ML estimates for possibly hypothetical materials (not calculations):

non-crystalline In24.1Sn7.5Hf4.5Al1.5O62.4 by ML-r2SCAN+rVV10 (remark: a learned potential made the glass) -> formation energy E_f -2.09 eV per atom